formula, space group, case, method, remark, result
orthorhombic Mg3VO3, Cmcm, F_O center, ML-r²SCAN with HSE06 band edges, further charges may be stable, E(0/−) - E_VBM 1.79 eV
tetragonal ScTi3Rh3Pt9, P4/mmm, -, ML-r2SCAN, -, rigidity modulus 124 GPa
In0.4375Ga0.5625As0.9375Sb0.0625/GaAs0.625Sb0.375 on GaAs(001), -, -, ML-HSE06 + spin-orbit coupling, this method failed a lab check, conduction band offset (second layer relative to the first layer) 0.47 eV
tetragonal Fe8Al, I4/mmm, -, ML-r2SCAN, -, ΔE_f -0.06 eV atom⁻¹
trigonal Ag2InAlO4, P-3m1, Ag_In center, ML-r²SCAN with HSE06 band edges, further charges may be stable, E(0/−) - E_VBM 1.63 eV
orthorhombic Ba12Te5Se2O5, Pba2, -, ML-r²SCAN+rVV10, -, m_h* 1.01 m_e
amorphous Zr56Ta15Al15Ti14 oxide, -, -, ML-r²SCAN with HSE06's shift, a learned potential made the glass; this method failed a lab check, predicted E_g (Tauc) 4.50 eV
tetragonal CaRh2Bi, P4/mmm, (111) slab, ML-r2SCAN, -, work function 3.51 eV
O-terminated diamond(110)/Nb3Ga2 interface, -, -, ML-r2SCAN, -, areal energy density of the interface -1.61 J m-2
CoSi on ZnO(0001), -, -, ML-r²SCAN with HSE06 band edges, this method failed a lab check, Schottky barrier Φ_n -0.65 eV
monoclinic SmNb3O9, C2/m, "Ti_Nb center, in the growth limit that most favours this defect", ML-r²SCAN with HSE06 band edges, further charges may be stable, defect formation enthalpy with the Fermi energy at midgap 0.32 eV
BeFe3P16F48, F-43m, -, ML-r2SCAN, -, ΔE_f -2.40 eV atom⁻¹